Formula, Method, Remark, Work of separation (WoS) [J m-2]
TiSi(110)/ThIr5(10-10) stack, ML-r2SCAN+rVV10, this method failed a lab check, 4.20
KH(100)/KAuO2(010) stack, ML-r2SCAN+rVV10, this method failed a lab check, 0.33